Estimates from a network trained on simulations

## Ru2Sn7Ti3Zr4La3 (#65)
ML-r2SCAN results
plasma frequency: 2.0 eV

## Hf3Sc2Ta3P4C4 (P3m1)
ML-r2SCAN results
plasma frequency: 3.2 eV

## PtHg2 (P6/mmm)
ML-r2SCAN results
plasma frequency: 6.5 eV

## WSc6Te2 (#189)
ML-r2SCAN results
plasma frequency: 1.7 eV

## SnNi4Se8 (#216)
ML-r2SCAN results
plasma frequency: 2.3 eV

## Cr3GaSe6 (#156)
ML-r2SCAN results
plasma frequency: 0.4 eV

## InZn6Ca2 (#164)
ML-r2SCAN results
plasma frequency: 5.3 eV

## Sc5RaSe6 (#12)
ML-r2SCAN+rVV10 results
plasma frequency: 3.4 eV

## Ga4Nb7CaO14 (#123)
ML-r2SCAN results
plasma energy in r2SCAN: 2.6 eV

## Sr2Al16Ge2W3 (#164)
ML-r2SCAN results
plasma frequency: 2.9 eV

## Cr5B3 (#140)
ML-r2SCAN results
plasma frequency: 4.1 eV

## BaAu2ScGa (I-4m2)
ML-r2SCAN results
plasma frequency: 3.3 eV

## Mo3LaB3 (Cmcm)
ML-r2SCAN results
plasma frequency: 3.2 eV

## Sn3PbSe4 (#65)
ML-r2SCAN+rVV10 results
plasma frequency: 1.0 eV

## PdBaSb (#109)
ML-r2SCAN results
plasma energy in r2SCAN: 3.1 eV

## Ta10Ti5Mn3Ir12 (P4/mmm)
ML-r2SCAN results
plasma frequency: 3.7 eV

## Sr8IrPd2 (C2/m)
ML-r2SCAN results
plasma frequency: 2.1 eV

## IrZnZrO (#216)
ML-r2SCAN results
plasma frequency: 4.4 eV

## Ni7Si4 (#44)
ML-r2SCAN results
plasma frequency: 3.2 eV

## Cu3Ni2Al3 (#189)
ML-r2SCAN results
plasma frequency: 5.5 eV

## NbWSi (Pnma)
ML-r2SCAN results
plasma frequency: 4.1 eV

## La6Al6PdAu2 (R3m)
ML-r2SCAN results
plasma frequency: 2.1 eV

## IrCuSn (P4/nmm)
ML-r2SCAN results
plasma frequency: 4.9 eV

## PtRuP (#43)
ML-r2SCAN results
plasma frequency: 3.1 eV